Machine-learning estimates, not calculations

Within estimated r²SCAN+rVV10, a film of Fm-3m Ni(100) on Fdd2 Ag2O3(010) (remark: this method failed a lab check: work of separation) is found to have an ideal work of separation (W_sep) of 5.4 J m⁻².

Within estimated r²SCAN+rVV10, a film of P21/m PbTi3O7(100) on Fm-3m BaF2(110) is found to have an ideal work of separation (W_sep) of 0.5 J m⁻².

a film of P42/nmc ZrO2(101) on R-3m RbHoSe2(0001) was studied in estimated r²SCAN+rVV10, where its ideal work of separation (W_sep) equals 0.2 J m⁻².

C2/m CuAl(11-2) on P63/mmc PtSn(10-11) was studied in estimated r²SCAN+rVV10, where its ideal work of separation (W_sep) equals 3.1 J m⁻².

P4/nmm PbClF(001) on P42/mnm ZnSb2O6(100) was studied in estimated r²SCAN+rVV10, where its ideal work of separation (W_sep) equals 0.4 J m⁻².

a film of Fm-3m Pt(100) on Pnnm NiSb2(010) was studied in estimated r²SCAN+rVV10, where its ideal work of separation (W_sep) equals 2.9 J m⁻².

Within estimated r²SCAN+rVV10, a film of P63/mmc Ti2InN(0001) on Fm-3m NbC(100) is found to have an ideal work of separation (W_sep) of 4 J m⁻².

Within estimated r²SCAN+rVV10, a film of I-42d ZnSiAs2(101) on Pnma BiCuS2(001) is found to have an ideal work of separation (W_sep) of 0.4 J m⁻².

Within estimated r²SCAN+rVV10, a film of Pm-3m K3AuO(110) on R-3m B6P(10-11) is found to have an ideal work of separation (W_sep) of 0.7 J m⁻².

Within estimated r²SCAN+rVV10, a film of P-3m1 ZrTe2(0001) on P-3m1 Mg3Sb2(0001) (remark: this method failed a lab check: work of separation) is found to have an ideal work of separation (W_sep) of 0.6 J m⁻².

Within estimated r²SCAN+rVV10, I4/mmm HfH2(112) on F-43m YPtSb(110) (remark: this method failed a lab check: work of separation) is found to have an ideal work of separation (W_sep) of 2.6 J m⁻².

Within estimated r²SCAN+rVV10, a film of Pm-3m LaB6(111) on Pnma SrZnO2(001) (remark: this method failed a lab check: work of separation) is found to have an ideal work of separation (W_sep) of 1.4 J m⁻².

Within estimated r²SCAN+rVV10, a film of I4/mmm VNi3(001) on Pnma Sr3GeO(010) (remark: this method failed a lab check: work of separation) is found to have an ideal work of separation (W_sep) of 1.8 J m⁻².

Within estimated r²SCAN+rVV10, a film of Pm-3m Ti3AlN(100) on Fm-3m Ac(111) is found to have an ideal work of separation (W_sep) of 2 J m⁻².

Within estimated r²SCAN+rVV10, a film of P63/mmc CrSb(10-10) on Fm-3m Mg2Sn(111) (remark: this method failed a lab check: work of separation) is found to have an ideal work of separation (W_sep) of 0.8 J m⁻².

Within estimated r²SCAN+rVV10, a film of Fddd TiSi2(001) on P63/mmc Lu(0001) is found to have an ideal work of separation (W_sep) of 3.1 J m⁻².

Zr(0001) on NbC(110) (rock salt structure) was studied in estimated r²SCAN+rVV10 (remark: this method has passed no lab check, and failed one on pairs that react), where its separation work equals 5 J m⁻².

Within estimated r²SCAN+rVV10, a film of P21/m TaSe3(001) on P63/mmc PtSb(10-11) is found to have an ideal work of separation (W_sep) of 1 J m⁻².

Fm-3m Co2FeAl(110) on Fm-3m HfO2(110) was studied in estimated r²SCAN+rVV10 (remark: this method failed a lab check: work of separation), where its ideal work of separation (W_sep) equals 1.5 J m⁻².

Within estimated r²SCAN+rVV10, a film of I4/mcm Nb5Ge3(110) on Pbcn W2C(111) is found to have an ideal work of separation (W_sep) of 4.7 J m⁻².

a film of P6/mmm TaB2(0001) on R-3c LaAlO3(11-20) was studied in estimated r²SCAN+rVV10 (remark: this method failed a lab check: work of separation), where its ideal work of separation (W_sep) equals 1.9 J m⁻².

Within estimated r²SCAN+rVV10, a film of Pm-3m ThTe(110) on Ia-3 Dy2O3(110) (remark: this method failed a lab check: work of separation) is found to have an ideal work of separation (W_sep) of 1.9 J m⁻².

Within estimated r²SCAN+rVV10, a film of Pm-3m Ba3SnO(110) on Fd-3m YIr2(110) is found to have an ideal work of separation (W_sep) of 1.9 J m⁻².

Within estimated r²SCAN+rVV10, Pm-3m BaSnO3(100) on Cmcm CaPtO3(010) is found to have an ideal work of separation (W_sep) of 1.6 J m⁻².